{"formula": "P4/nmm BiOI(001) on a F4̄3m BP(110) substrate, lattice match 2", "xc": "ML-r2SCAN+rVV10", "remark": "this method failed a lab check", "interfacial work of separation [J/m^2]": 0.2}